Formula & Space group & Method & Electronic permittivity by r2SCAN \\
\hline
tetragonal ordered CdTe0.2Se0.8 & I-4 & ML-r2SCAN meta-GGA & 6.80 \\